Approximate values: calculated results with some random noise added.

Question: For the Ga(010)–Nb2O5(111) interface, what is the n-type barrier height in approximate r2SCAN+rVV10 with HSE06 band edges? Answer: about 0.43 eV.
For reference, the approximate dielectric-dependent hybrid+SOC conduction band discontinuity ΔE_c (positive if higher in β-Al1.5In0.25Ga0.25O3) for the β-AlGaO3/β-Al1.5In0.25Ga0.25O3 interface on β-Ga2O3(001) is 0.07 eV.
Property: energy of segregation from the germanium interior to the interface; system: interstitial chlorine at the interface of germanium grown on (001)-oriented Si0.25Ge0.75 (0.79×10¹⁴ per cm²) (remark: another sort of site lies lower; the alloy is an ordered stand-in); approximate r²SCAN value: -0.16 eV.
The entry for As at a substitutional site adjacent to Be at a substitutional site in carbon (Fd-3m, #227) records the approximate HSE06 binding energy E_b (positive if bound) for Fermi energy at the conduction band edge as 1.9 eV.
Result for a vacancy of O next to a vacancy of Sr in tetragonal SrTiO3 (I4/mcm) (remark: sensitive to the host's soft mode; the perfect host can distort, which the reference lacks), approximate r²SCAN level, ΔE relative to the closest pair (lowest found, q = 0, d = 4.84 Å): about 0.0 eV.
This section concerns a substitutional In impurity at the Hf site adjacent to a substitutional Sc impurity at the Hf site in monoclinic hafnium oxide (P2_1/c, #14), whose binding energy E_b (positive if bound) for neutral defects in approximate HSE06 is about 0.2 eV.
Entry for the Zn0.6875Mg0.3125S0.1875Se0.8125/Ge interface on GaAs(110): approximate HSE06+SOC valence band discontinuity ΔE_v (positive if higher in Zn0.6875Mg0.3125S0.1875Se0.8125) = about -2.29 eV.
Approximate r2SCAN with HSE06 band edges puts the n-type barrier height for ScZn on 6H-SiC(0001) (remark: this method failed its lab check) at about 2.00 eV.
Approximate r2SCAN+rVV10 with HSE06 band edges predicts the conduction band discontinuity ΔE_c (positive if higher in P) for a P(010) [Cmce]/IrSb3(110) [Im-3] junction to be about -0.85 eV.
Question: For a vacant O site adjacent to a vacant O site in C-type yttrium oxide (remark: at or just beyond a band edge in HSE06), what is the (-1/-3) charge transition level above the VBM in approximate PBE0? Answer: about 6.27 eV.
For the valence band discontinuity ΔE_v (positive if higher in ScF3) for a ScF3(110) [Pm-3m]/KPrO2(0001) [R-3m] junction (remark: 4f levels left out), the approximate r2SCAN+rVV10 with HSE06 band edges value is -7.29 eV.
In this work, the segregation energy at the most favorable site for the W impurity in Au at T = 650 K at the approximate r²SCAN level is about -0.26 eV.
